| Crystal | Space group | Case | Method | Remark | Result |
|---|---|---|---|---|---|
| Y6Li3Cs3Te4S8 | Fmm2, no. 42 | - | ML-r2SCAN+rVV10 | - | predicted band gap 1.5 eV |
| amorphous SiO2/HfO2 gate stack with 75% W–25% Ca oxide dipole layer | - | - | ML-r²SCAN | a learned potential made the glass; this method failed a lab check; the HfO2 is largely crystalline | shift in threshold voltage -0.37 V |
| SbNi2O6 | P-31m | (11-22) surface | ML-r²SCAN | - | ΔE_ads(CH3) at the r²SCAN level -0.7 eV |
| Ti4MgLaNa6N9 | Pnma, no. 62 | - | ML-r²SCAN | - | effective mass (holes) 2.0 m_0 |
| Al3Sc2Tb3 | Cm, no. 8 | (010) face | ML-r²SCAN | - | γ_surf 1.3 J m-2 |
| Cr7VSrBa7N21O3 | Cmcm, no. 63 | - | ML-r²SCAN | - | plasma frequency 0.8 eV |
| amorphous Si0.84Mg0.07B0.05Ga0.04O1.885 | - | - | ML-r2SCAN+rVV10 | a learned potential made the glass | Young's modulus (Y) 65 GPa |
| natisite-type TiLi2GeO5 | - | (101) face | ML-r²SCAN | - | γ_surf 0.9 J m-2 |
| CdGe2Bi2Se | P63mc | - | ML-r2SCAN+rVV10 | - | shear elastic modulus 19 GPa |
| In0.0625Ga0.9375As0.5P0.5/In0.125Al0.625Ga0.25As0.375Sb0.625, coherently strained to (001)-oriented GaAs | - | - | ML-HSE06 + SOC | this method failed a lab check | valence band offset of the first layer with respect to the second layer -0.7 eV |
| Ga3AgSb2Te2 | P-4m2, no. 115 | antisite Te on the Sb sublattice (TeSb) | ML-HSE06 | further charges may be stable | (+/0) thermodynamic transition level above the valence band edge 0.6 eV |
| BiI2 | I4/mmm, no. 139 | (001) face | ML-r2SCAN+rVV10 | - | workfunction 4.9 eV |
| amorphous SiO2/HfO2 gate stack with 75% P–25% Sc oxide dipole layer | - | - | ML-r²SCAN | a learned potential made the glass; this method failed a lab check; the HfO2 is largely crystalline | shift in threshold voltage -0.39 V |
| RuAl(110) bonded to Si-terminated V3Si(111) (A15 structure) | - | - | ML-r2SCAN+rVV10 | this method failed a lab check | W_sep 4.1 J m-2 |
| CrZr6EuO16 | P1, no. 1 | - | ML-r²SCAN | - | predicted band gap 0.1 eV |
| AcNdMg6Zr3CrO18 | P21/c | (100) surface | ML-r²SCAN | 4f levels left out | ionization potential (IP) 5.8 eV |